Estimates, from a fitted model

For each compound: ML-estimated shear wave velocity [km/sec]; ML-estimated Debye temperature [K]; ML-estimated melting point [K]; ML-estimated thermal conductivity λ [W/(m K)]
CS 1.40 140 217 7.1
Eu1 K1 O2 2.71 340 1907 4.2
Mn1 Rh1 Tl1 1.85 220 1196 9
Na3SiS3 2.61 310 1022 1.6
Ag2 Be1 Ge1 Te4 1.72 190 956 1.1
Ge4 Mg1 O9 3.41 510 1540 5.7
Bi2Si0.77Ge0.23O5 2.36 310 1327 1.4
LuBiCo0.02Ni0.98 2.21 260 1564 3.2
Ca2 Ge1 Te4 1.66 170 1189 0.9
Ni1 Sb3 Zr5 2.94 320 2069 10
La0.1Eu0.9FeAs2 2.36 260 1493 2.3
Ag2S0.9Se0.1 (P21/c) 1.14 150 1031 0.29
H4 O6 Sr1 Te1 2.47 360 911 1.2
Ca1 Ge2 K2 2.16 230 1002 1.9
Cu1 Ge1 S7 Y3 2.84 320 1475 1.2
Fe1 Mo1 Ti1 3.25 430 1811 26
N2 Nd2 O5 Ta2 3.57 430 2078 2.3